Estimates for ideal, clean interfaces

{"formula": "Im-3m Cr(100)/P6_3/mmc MgMoN2(0001)", "xc": "ML-r²SCAN+rVV10", "remark": "this method failed a lab check: work of separation", "ideal work of separation (W_sep) [J/m2]": 1.44}
{"formula": "CuZn(110) coating on InTaO4(010) (wolframite structure)", "xc": "ML-r²SCAN+rVV10", "remark": "this method failed a lab check: a work of adhesion's change between two substrates", "separation work [J/m2]": 1.43}
{"formula": "Y(0001) coating on Sc2Si2O7(110) (thortveitite structure)", "xc": "ML-r²SCAN+rVV10", "remark": "this method failed a lab check: a work of adhesion's change between two substrates", "separation work [J/m2]": 1.6}
{"formula": "TiAl(101) coating on LaB6(111) (calcium hexaboride structure)", "xc": "ML-r²SCAN+rVV10", "remark": "this method has passed no lab check, and failed one on pairs that react", "separation work [J/m2]": 2.81}